Machine-learning estimates, not calculations

Calculations on the Cd_Hf–Co_i complex in monoclinic HfO2 with ML-DFT-HSE06 (remark: shallow levels aren't counted) yield a transition level ε(+1/0) measured down from the CBM of 3.67 eV.